Formula, Method, Remark, Work of separation [J/m^2]
Fd-3m SrPd2(111) on Fm-3m NdN(100), ML-r2SCAN+rVV10, this method failed a lab check, 1.4
tetragonal YSi2 (001)/orthorhombic BaGeO3 (001) interface, ML-r2SCAN+rVV10, this method failed a lab check, 0.7
cubic TaN (100)/rhombohedral Bi2Te2Se (0001) interface, ML-r2SCAN+rVV10, this method failed a lab check, 0.8
cubic TmTl (111)/orthorhombic CsS (011) interface, ML-r2SCAN+rVV10, this method failed a lab check, 1.5